Machine-learning estimates, not calculations

At the ML-HSE06 level, interstitial Cl next to C at a site normally held by In in zinc-blende InP (F-43m) shows a binding energy evaluated at the valence band's top of 0.66 eV.
According to surrogate HSE06, the Te_O substitutional defect adjacent to the Ga-on-In substitution in bixbyite In2O3 has a pair binding energy for a Fermi level at the host's own trapped hole's level of 0.97 eV.
At the ML-estimated HSE06 level, a nearest-neighbor pair of interstitial N and W in place of one Ga atom in monoclinic Ga2O3 shows a binding energy (positive if they attract) (between neutral defects) of 1.81 eV.
According to ML-predicted HSE06, Si on Cu's site next to interstitial K in cuprite (Cu2O) has a binding energy (positive if they attract) (Fermi level at the valence band's top) of -1.3 eV.
According to ML-estimated HSE06, the first-neighbour pair formed by Ge at a site normally held by B and a single As atom replacing N in bulk hexagonal BN has a binding energy of the 0 complex of 0.99 eV.
According to estimated HSE06, Cd on In's site next to Mg on In's site in InGaZnO4 (P2/m) (an ordered alloy) has a binding energy (positive if they attract) (Cd_In(-1) + Mg_In(-1) → Cd_In–Mg_In(-2)) of -0.35 eV.
According to surrogate HSE06, the Se_N substitutional defect as a nearest neighbour of Hf occupying one Al site in wurtzite AlN has a binding energy (positive if they attract) (Fermi level at mid-gap) of -0.67 eV.
At the ML-predicted HSE06 level, a single Ba atom replacing Al as a nearest neighbour of a single Li interstitial in corundum (Al2O3) shows a binding energy with the Fermi level at the valence band's top of -0.12 eV.
At the ML-estimated HSE06 level, Ge on Si's site next to interstitial vanadium (V, which isn't a vacancy) in diamond cubic Si (Fd-3m) shows a pair binding energy for (Ge$_\text{Si}$–vanadium$_\text{i}$)$^{0}$ formed from Ge$_\text{Si}^{0}$ + vanadium$_\text{i}^{0}$ (positive means attraction) of 0.03 eV.
At the surrogate HSE06 level, one Se atom in place of a host C atom in the first coordination shell of an interstitial Cu atom in 4H-SiC (P63mc) shows an energy released by the reaction Se_C(0) + Cu_i(+1) → Se_C–Cu_i(+1) of 1.19 eV.
At the ML-HSE06 level, Ba on Si's site next to Ti on Si's site in β-Si3N4 shows a complex binding energy, Ba_Si(-2) + Ti_Si(-1) → Ba_Si–Ti_Si(-3) of -0.69 eV.
According to ML-HSE06, the N_O substitutional defect paired with Fe at a site normally held by La at nearest-neighbour distance in hexagonal La2O3 has a stabilization energy of the pair in Fe_La(-2) + N_O(-1) → Fe_La–N_O(-3) of 0.09 eV.
According to surrogate HSE06, a complex of a Co atom at an interstitial site and an extra, interstitial F atom in argutite (GeO2) has a binding energy evaluated at the valence band's top of 0.17 eV.
According to surrogate HSE06, the Ti_Hf-Co_i pair in Hf0.5Zr0.5O2 in hafnia's polar orthorhombic form, with Hf and Zr in alternate (001) planes has a stabilization energy of the pair in Ti_Hf(-1) + Co_i(+1) → Ti_Hf–Co_i(0) of 0.57 eV.
According to ML-predicted HSE06, Si on the Ga sublattice with one Be atom in an interstitial position as its nearest neighbour in wurtzite GaN (P63mc) has a pair binding energy (Si_Ga(+1) + Be_i(+2) → Si_Ga–Be_i(+3)) of -0.97 eV.
According to estimated HSE06, the Sc_Ga-Sc_Ga pair in zinc-blende GaAs (F-43m) has a pair binding energy at total charge 0 of 0 eV.
According to surrogate HSE06, substitutional Te on the O site and Mg on the Si sublattice side by side in low quartz (SiO2) has an energy gain upon Mg_Si(+1) + Te_O(+2) → Mg_Si–Te_O(+3) of 6.85 eV.
According to estimated HSE06, an Al atom occupying a W site paired with Al substituting for W in bulk 2H-WS2 has a binding energy (positive if they attract) (between neutral defects) of -0.31 eV.
At the surrogate HSE06 level, the 1NN complex of the Te_Sb substitutional defect with one Li atom in an interstitial position in zinc-blende GaSb shows a E_B (neutral) of 0.02 eV.
At the ML-predicted HSE06 level, Hf substituting for Cd next to a Ni interstitial in cubic CdTe shows a binding energy (positive if they attract) (Hf_Cd(+2) + Ni_i(0) → Hf_Cd–Ni_i(+2)) of 0.11 eV.
At the ML-predicted HSE06 level, interstitial H next to interstitial Li in monoclinic HfO2 (P21/c) shows a defect-pair binding energy for H_i(-1) + Li_i(-1) → H_i–Li_i(-2) of 0.06 eV.
At the surrogate HSE06 level, one Te atom in place of a host Se atom directly beside an extra H atom between lattice sites in 2H-WSe2 (P63/mmc) shows a charge-neutral pair binding energy of -0.15 eV.
At the ML-HSE06 level, Sb on C's site next to interstitial Li in diamond shows a fixed-charge binding energy for Sb_C(+1) + Li_i(+1) → Sb_C–Li_i(+2) of -0.72 eV.
According to estimated HSE06, a complex of arsenic substituting for zirconium and a calcium atom occupying a zirconium site in monoclinic ZrO2 has a neutral complex dissociation energy of 2.63 eV.
According to ML-estimated HSE06, a nearest-neighbor pair of a cobalt interstitial and tellurium at a germanium site in diamond-cubic Ge (Fd-3m) has an association energy for Te_Ge(+2) + Co_i(+1) + e⁻ → Te_Ge–Co_i(+2) of -0.37 eV.
According to ML-predicted HSE06, Be on Si's site next to I on O's site in ZrSiO4 (I41/amd) has a defect-pair binding energy for Be_Si(+1) + I_O(+3) → Be_Si–I_O(+4) of 3.92 eV.
According to surrogate HSE06, substitutional lithium on the aluminum sublattice beside a hafnium atom occupying an aluminum site in cubic AlAs has an association energy for Hf_Al(+1) + Li_Al(-1) → Hf_Al–Li_Al(0) of 0.52 eV.
According to estimated HSE06, Be at an interstitial site paired with the O interstitial at nearest-neighbour distance in zinc-blende SiGe (F-43m) (an ordered alloy) has a binding energy when E_F lies at mid-gap of 0.57 eV.
At the estimated HSE06 level, Mn substituting for Mo and a single Se atom replacing S side by side in 2H-MoS2 (P63/mmc) shows a binding energy for Mn_Mo(0) + Se_S(0) → Mn_Mo–Se_S(0) of 0 eV.
At the surrogate HSE06 hybrid DFT level, a complex of a substitutional arsenic impurity at the strontium site and a vanadium interstitial in tetragonal strontium titanium oxide shows a binding energy E$_b$ for neutral defects (positive = bound) of 1.7 eV.
At the ML-predicted HSE06 level, the Lu_Ti-H_i complex in rutile TiO2 (P42/mnm) shows a binding energy (Fermi level at the host's own trapped hole's level) of -0.07 eV.
According to surrogate HSE06, the Cd_La-Ta_Al pair in rhombohedral perovskite LaAlO3 has an association energy for Cd_La(+1) + Ta_Al(+2) → Cd_La–Ta_Al(+3) of 0.05 eV.